Estimates, from a fitted model

compound | ML-estimated fundamental band gap [eV]
GaSiAgSe3.6S0.4 = 2.62
BaSiK2S4 [P31] = 4.22
Cr1.84Cl0.16Ag2O7 = 1.74
Si2Se3 = 2.47
CuSbPbS0.9Se2.1 = 0.96
Na3Sn2BO7 = 3.64
BaGa1.8In0.2GeSe6 = 2.33
Co2SiSe4 = 1.03